# Learned estimates of DFT results for materials that may not exist

LaRuGe3 (space group Pm-3n); ML-r²SCAN; absorption cross section per unit volume of a small sphere in water from 400 to 700 nm 12 μm²/μm³
Sr6PdP (space group C2/m); ML-r2SCAN+rVV10; absorption cross section per unit volume of a small sphere in water from 400 to 700 nm 38 μm²/μm³
Ca3Co2AuZn3 (space group P-62m); ML-r²SCAN; absorption cross section per unit volume of a small sphere in water from 400 to 700 nm 20 μm²/μm³
Zr2TiAl6 (space group I4/mmm, #139); ML-r²SCAN; absorption cross section per unit volume of a small sphere in water from 400 to 700 nm 12 μm²/μm³